crystal & symmetry & theory & result \\
\hline
AsS$_2$Sc$_4$ & Cmcm, No. 63 & ML-r²SCAN & reflectance (450 nm) 33 % \\
Zr4Nb3Re4 & C2/m & ML-r²SCAN & reflectance (550 nm) 58 % \\